## orthorhombic molybdenum triselenide (MoSe3) [#62], neutral Va_Mo, molybdenum-rich environment
ML-r2SCAN+rVV10 results
E_f: 4.33 eV